A fitted model's guesses for known or invented materials (not first-principles results)

[ML-r²SCAN+rVV10 with HSE06 band edges] chalcopyrite CuInTe2(110)/monoclinic LaTaO4(100): valence band offset of the film with respect to the substrate = 3.33 eV
[ML-r²SCAN+rVV10 with HSE06 band edges] AgVO3·H2O (space group Pnma, No. 62), fluorine dopant on an oxygen site, defect formation energy minimized over growth conditions (remark: further charges may be stable): midgap formation energy = 0.45 eV
[ML-r2SCAN] indium molybdenum oxide In2MoO6 (space group P4_2/mnm, No. 136): static k value = 41.8
[ML-HSE06] Cu2CdGeTe4 (space group I-42m, No. 121), nitrogen dopant on a tellurium site (remark: further charges may be stable): acceptor ionization energy (0/-1) = 0.04 eV
[ML-r²SCAN and r²SCAN+rVV10] BaGe2S5 (space group Pccn, No. 56): static k value = 9.6
[ML-r2SCAN] Fe-Zn-Rh compound Fe6ZnRh5 (space group Immm, No. 71), (112) face: surface formation energy = 2.21 J/m^2
[ML-RPBE] C13H18N4O2S (space group P-1, No. 2), (1-21) face: RPBE Ead(COOH) = 0.28 eV
[ML-r2SCAN] zinc tantalum oxide Zn2Ta2O7 (space group Fd-3m, No. 227): direction-averaged phonon thermal conductivity of the isotopically pure crystal at 300 K from the Boltzmann transport equation with r2SCAN = 1.86 W/m-K
[ML-r²SCAN+U] RaCoF4 (space group P21): electron effective mass m* = 34 mₑ
[ML-r2SCAN] CoTi on top of ZrO2, interfacial oxygen 7 nm⁻² (remark: a learned potential made the glass): work of adhesion Wad for rigid separation = 3.66 J/m^2
[ML-r2SCAN] Sc-Au-Ni compound Sc5AuNi4 (space group P4/mmm, No. 123): predicted bandgap energy = 0.00 eV
[ML-r2SCAN] Fe-Co-Ni amorphous alloy (29 at.% Co and 13 at.% Ni, balance Fe) (remark: a learned potential made the glass; the modulus is about 15% above a fully relaxed glass's): elastic modulus = 154 GPa